ML-r2SCAN+rVV10 gives P213 RuSi(100)/Fm-3m KCl(100) (remark: this method failed a lab check) an ideal work of separation of 0.6 J/m2. ML-r2SCAN+rVV10 predicts that P42/mnm GeO2(100)/R-3c Al2O3(01-12) (remark: this method failed a lab check) has an ideal work of separation of 1.5 J/m2. ML-r2SCAN+rVV10 predicts that Fd-3m C(100) on I41/amd CaCrO4(101) (remark: this method failed a lab check) has an ideal work of separation of 1.1 J/m2. ML-r2SCAN+rVV10 predicts that Im-3m Cr(100)/Pm-3m Ca3PN(110) (remark: this method failed a lab check) has an ideal work of separation of 1.1 J/m2. ML-r2SCAN+rVV10 gives P4/mmm CuAu(001)/Im-3 IrAs3(100) (remark: this method failed a lab check) an ideal work of separation of 2.6 J/m2. ML-r2SCAN+rVV10 predicts that Fd-3m C(110)/R-3m B(10-11) (remark: this method failed a lab check) has an ideal work of separation of 4.6 J/m2. ML-r2SCAN+rVV10 predicts that P63/mmc NiSb(10-11)/I-42m Cu2ZnGeS4(001) (remark: this method failed a lab check) has an ideal work of separation of 1.3 J/m2. ML-r2SCAN+rVV10 predicts that P6/mmm ThIr5(0001) on C2/c Y2MoO6(010) (remark: this method failed a lab check) has an ideal work of separation of 2.0 J/m2.